Estimated by a model fitted to DFT

Formula, Symmetry, Case, Method, Migration barrier [eV]
Ge, Fd-3m, "Sr migration by the interstitial mechanism, diamond-cubic, charge +2", estimated r²SCAN, 1.44
garnet Y3Al5O12, -, "diffusion of the C_O-V_O complex, doubly negative", surrogate r²SCAN, 3.49
3C-SiC, -, "diffusion of the Re_C-V_C complex, net charge 0", ML-HSE06, 4.8
GaN, -, "Nb interstitial migration, doubly positive", surrogate r²SCAN, 1.53
α-quartz SiO2, -, "N interstitial migration, singly positive", ML-predicted HSE06, 1.74
MgO, -, "Y interstitial migration, singly positive", ML-predicted r²SCAN, 1.32
Si, -, "diffusion of the Ga_Si-V_Si complex, doubly negative", ML-predicted r²SCAN, 1.18
corundum Al2O3, -, "diffusion of the P_O-V_O complex, singly positive", surrogate r²SCAN, 2.7
AlN, -, "Ag interstitial migration, net charge 0", ML-predicted r²SCAN, 0.68
fluorite-type CaF2, -, "S interstitial migration, net charge 0", ML-estimated r²SCAN, 0.62
rhombohedral LiTaO3, -, "vanadium interstitial migration, triply positive", ML-r²SCAN, 2.12
ZnTe, -, "Ga interstitial migration, singly positive", surrogate r²SCAN, 0.99